Q: What does ML-r²SCAN give for Ba<sub>6</sub>Cu<sub>2</sub>N in P2<sub>1</sub>/c?
A: The G is 7.1 GPa.